| Crystal | Functional | Unrelaxed work of adhesion [J m-2] |
|---|---|---|
| Ga(010)–ML WSi₂N₄ interface | ML-r2SCAN+rVV10 | 0.26 |
| HfSiS–ML GaSe interface | ML-r2SCAN+rVV10 | 0.27 |
| monolayer α-In2Se3 (tetrahedral In down) on Ca2N | ML-r2SCAN+rVV10 | 3.06 |
| CoSi₂(110)–ML Sb₂Te₃ interface | ML-r2SCAN+rVV10 | 1.19 |
| TiC(100)–ML MoSi₂N₄ interface | ML-r2SCAN+rVV10 | 0.39 |
| VN(100)–ML ZrNCl interface | ML-r2SCAN+rVV10 | 0.54 |
| monolayer ZrS2 on Ir(111) | ML-r2SCAN+rVV10 | 1.67 |
| monolayer WSe2 on Sb(01-12) | ML-r2SCAN+rVV10 | 0.35 |